ML estimates for known or invented materials (not first-principles results)

Calculations on a (0 0 1)-oriented Ti$_3$Rh$_2$ surface in I4/mmm with ML-r2SCAN meta-GGA yield a surface energy of 2.1 J/m².
With ML-r2SCAN+D3, we obtain for amorphous Sb19Ga4Te57Se20 (remark: a learned potential made the glass) an estimated gap without tail states of 0.9 eV.
With ML-r2SCAN with HSE06 band edges, we obtain for F$_\text{S}$ in chalcopyrite CuBS$_2$ (remark: further charges may be stable) a transition level above valence band (+1/0) of 1.8 eV.
Calculations on amorphous Se43Sn40In17 oxide with ML-r2SCAN+rVV10 (remark: a learned potential made the glass) yield a density of 5.4 g/cm³.
With an ML model of the study of a defect (r2SCAN, against HSE06's band edges), we obtain for Se$_\text{As}$ in GaAs in F$\bar{4}$3m (remark: further charges may be stable) a defect's formation energy in mid-gap, under the growth that favours it of 0.3 eV.
Calculations on a (1 0 0)-oriented Hg$_2$TeO$_5$ surface in Pna2$_1$ with ML-r2SCAN meta-GGA yield an ionization potential of 6.9 eV.
Calculations on KNaP$_6$ in P1 with ML-r2SCAN+rVV10 yield a mean lattice thermal conductivity with one isotope of each element at 300 K by the Boltzmann equation in r2SCAN of 0.5 W/(m K).
With ML-r2SCAN+rVV10 with HSE06 band edges, we obtain for the Pt (111)–ML SnSe interface (remark: this method failed a lab check) an electron barrier of 0.9 eV.
With ML-r2SCAN+rVV10 with HSE06 band edges, we obtain for the Cs$_2$HgO$_2$ (001)/Sb$_2$Se$_3$ (100) interface a valence offset (film less substrate) of 0.7 eV.
With ML-r2SCAN meta-GGA, we obtain for amorphous As84H16 oxynitride with 19% N (remark: a learned potential made the glass) a static dielectric constant of 10.
Calculations on non-crystalline Co$_{58}$Ni$_{17}$Ta$_{17}$Zr$_8$ with ML-r2SCAN meta-GGA (remark: a learned potential made the glass; the modulus is about 15% above a fully relaxed glass's) yield a Young's modulus of 150 GPa.
Calculations on a (2$\bar{1}$$\bar{1}$1)-oriented Ti$_6$N surface in P$\bar{3}$1m with an ML model of the study of adsorption in HSE06+D4 (starting from r2SCAN's structures) yield an adsorption energy of H2O by HSE06+D4 of -1.4 eV.